# Surrogate-model predictions for real and hypothetical materials (not first-principles results)

Formula	Space group	Method	Result
amorphous Si56Al44 oxynitride with 40% N	-	an ML model of a learned potential	ρ 2.80 g/cm3
CLaRh₂Si₂	P3̄m1	ML-DFT-r2SCAN	plasma energy ħω_p 4.15 eV